Surrogate-model predictions

crystal, space group, system, method, migration barrier [eV]
SiC, P63mc, "diffusion of C-site Cr via C vacancies, 4H, q = -2", ML-estimated r2SCAN, 4.12